Properties predicted by machine learning:

When the antiperovskite Ti3AlN(100)/trigonal SiO2(10-11) interface, lattice match 2 is calculated with ML-r2SCAN+rVV10 (remark: this method failed a lab check), the separation work is 2.72 J/m². When the B2 TiRe(111)/orthorhombic Co2Si(001) interface, lattice match 4 is calculated with ML-r2SCAN+rVV10 (remark: this method failed a lab check), the separation work is 5.13 J/m².